Estimated by a model fitted to DFT

Within ML-r²SCAN+rVV10, a Rh (111) coating on NbC (110) (rock salt type) (remark: this method has passed no lab check, and failed one on pairs that react) is found to have an interface separation energy of 4.91 J/m2.